Surrogate-model predictions

{"formula": "Cu2O", "sg": "Pn-3m", "case": "Fe_Cu-Cu_i complex", "xc": "ML-estimated HSE06", "charge-conserving binding energy for Fe_Cu(0) + Cu_i(0) → Fe_Cu–Cu_i(0) [eV]": 1.02}
{"formula": "diamond-cubic Ge", "sg": "Fd-3m", "case": "C_i defect directly beside one Te atom in place of a host Ge atom", "xc": "ML-predicted HSE06", "binding energy (positive if they attract) (Te_Ge(+2) + C_i(0) → Te_Ge–C_i(+2)) [eV]": 0.46}
{"formula": "HfSiO4", "sg": "I41/amd", "case": "P on Si's site next to S on O's site", "xc": "ML-predicted HSE06", "pair binding energy (P_Si(-1) + S_O(0) → P_Si–S_O(-1)) [eV]": 1.09}
{"formula": "rutile TiO2", "case": "N-on-O substitution next to a single F atom replacing O", "xc": "estimated HSE06", "remark": "shallow levels aren't counted", "0/-1 level, VBM-referenced [eV]": 3.18}
{"formula": "BN", "sg": "F-43m", "case": "+2 state of the interstitial Ca atom, zinc-blende", "xc": "ML-estimated HSE06", "migration barrier [eV]": 1.96}
{"formula": "litharge-type SnO", "case": "S occupying one O site paired with Ba at a site normally held by Sn at nearest-neighbour distance", "xc": "ML-HSE06", "stabilization energy of the pair in Ba_Sn(0) + S_O(0) + h⁺ → Ba_Sn–S_O(+1) [eV]": 0.15}
{"formula": "zinc-blende CdTe", "case": "Ta_Cd substitutional defect as a nearest neighbour of the Br-on-Te substitution", "xc": "estimated HSE06", "remark": "shallow levels aren't counted", "(+2/+1) level measured from the valence band maximum [eV]": 1.45}
{"formula": "alpha-Al2O3", "sg": "R-3c", "case": "Na at a site normally held by Al with the Y_Al substitutional defect as its nearest neighbour", "xc": "estimated HSE06", "binding energy (positive if they attract) (Na_Al(-1) + Y_Al(0) → Na_Al–Y_Al(-1)) [eV]": 0.41}
{"formula": "3C-SiC", "case": "sulfur on the silicon site beside sulfur replacing a carbon atom", "xc": "ML-estimated HSE06", "binding energy, neutral complex from neutral partners [eV]": 1.58}
{"formula": "wurtzite GaN", "case": "Hf occupying one Ga site adjacent to the Zr_Ga substitutional defect", "xc": "ML-estimated HSE06", "remark": "shallow levels aren't counted", "thermodynamic charge transition level (+2/+1) from the valence band [eV]": 3.01}
{"formula": "β-Ga2O3", "case": "F_i-Li_i pair", "xc": "surrogate HSE06", "remark": "shallow levels aren't counted", "transition level for +1/0 relative to the VBM [eV]": 0.85}
{"formula": "tetragonal SrTiO3", "sg": "I4/mcm", "case": "1NN complex of a single Na atom replacing Sr with substitutional Ga on the Ti site", "xc": "ML-estimated HSE06", "binding energy of the complex formed via Ga_Ti(+1) + Na_Sr(-1) → Ga_Ti–Na_Sr(0) [eV]": 0.15}
{"formula": "zinc-blende InP", "case": "nearest-neighbor pair of Mo replacing an In atom and Fe at an In site", "xc": "surrogate HSE06", "remark": "shallow levels aren't counted", "location of ε(+1/0) above the valence band edge [eV]": 0.72}
{"formula": "wurtzite AlN", "case": "As_N-Mg_Al pair", "xc": "ML-predicted HSE06", "fixed-charge binding energy for As_N(+3) + Mg_Al(0) + h⁺ → As_N–Mg_Al(+4) [eV]": 2.75}
{"formula": "bixbyite In2O3", "case": "N_O-S_O complex", "xc": "surrogate HSE06", "binding energy (positive if they attract) (N_O(+1) + S_O(0) → N_O–S_O(+1)) [eV]": 1.64}
{"formula": "rutile SnO2", "case": "nearest-neighbour configuration of Ge occupying one Sn site and Al substituting for Sn", "xc": "ML-estimated HSE06", "charge-neutral pair binding energy [eV]": 0.18}
{"formula": "ZnSe", "sg": "F-43m", "case": "S migration by the interstitial mechanism, zinc-blende, charge +2", "xc": "surrogate r2SCAN", "migration barrier [eV]": 0.77}
{"formula": "wurtzite ZnO", "case": "Si-on-O substitution with Cl occupying one O site as its nearest neighbour", "xc": "ML-HSE06", "pair binding energy at total charge +5 [eV]": -1.37}
{"formula": "zinc-blende SiGe", "case": "complex of substitutional I on the Ge sublattice and Se substituting for Ge, an ordered alloy", "xc": "ML-predicted HSE06", "binding energy (positive if they attract) (I_Ge(0) + Se_Ge(0) → I_Ge–Se_Ge(0)) [eV]": 0.83}
{"formula": "beta-Si3N4", "sg": "P63/m", "case": "Ti_Si-Zr_Si complex", "xc": "estimated HSE06", "binding energy (positive if they attract) (Ti_Si(-1) + Zr_Si(-1) → Ti_Si–Zr_Si(-2)) [eV]": -0.01}
{"formula": "diamond cubic Si", "sg": "Fd-3m", "case": "Si monovacancy paired with a single Cr interstitial at nearest-neighbour distance", "xc": "estimated HSE06", "binding energy for v_Si(-2) + Cr_i(+1) → v_Si–Cr_i(-1) [eV]": 2.68}
{"formula": "rock-salt MgO", "case": "P replacing a Mg atom next to an O interstitial", "xc": "ML-HSE06", "remark": "shallow levels aren't counted", "transition level above valence band (-1/-3) [eV]": 6.22}
{"formula": "α-quartz SiO2", "case": "first-neighbour pair formed by a single O interstitial and Nb at a site normally held by Si", "xc": "ML-predicted HSE06", "remark": "shallow levels aren't counted", "ε(+1/0) referenced to the valence band edge [eV]": 2.18}
{"formula": "monoclinic ZrO2", "case": "C on Zr's site next to Hf on Zr's site", "xc": "ML-estimated HSE06", "binding energy (positive if they attract) (Fermi level at the conduction band's bottom) [eV]": 0.13}